Crystal & Symmetry & Case & Functional & Remark & Result \\
\hline
CaMg23S32Zn8 & P-42m, #111 & (110) surface, from the bulk band edges & ML-r2SCAN+rVV10 & - & E_vac − E_VBM 6.51 eV \\
InN2Ta2 & Amm2, #38 & (119) surface & ML-RPBE & - & ΔE_H (RPBE) -0.49 eV \\
Ir4Ga13 & C2/m & (11-2) surface & ML-r2SCAN & - & work function φ 4.40 eV \\
AgAu2P5Ti & Pm, #6 & - & ML-r2SCAN+rVV10 & - & bare plasma frequency ω_pl 1.37 eV \\
Bi4Gd2O9 & P-1, #2 & (10-1) surface, from the bulk band edges & ML-r2SCAN & - & E_vac − E_VBM 4.72 eV \\
AsCu4KS4 & P21, #4 & C_S defect & ML-DD-RSH-CAM & further charges may be stable & acceptor ionization energy (0/-) 1.13 eV \\
C2Co3Mn & R3, #146 & - & ML-r2SCAN & - & shear elastic modulus 88 GPa \\
Nb8V & I4/mmm, #139 & (001) surface & ML-r2SCAN & - & surface energy γ 2.36 J/m^2 \\
BrCuO2Sr2 & R-3m, #166 & Li_Sr defect & ML-r2SCAN with HSE06 band edges & further charges may be stable & acceptor ionization energy (0/-) 1.49 eV \\
La7FePb8O23 & Amm2 & - & ML-HSE06 & - & predicted energy gap 1.52 eV \\
calcium hydrogen difluoride & Fddd, #70 & (012) surface & ML-PBEsol & - & E_vac − E_VBM 8.95 eV \\
amorphous 56.4WO3–33.1HfO2–10.5La2O3 (mol%) & - & - & ML-r2SCAN & a learned potential made the glass & zero-frequency dielectric constant 13.5 \\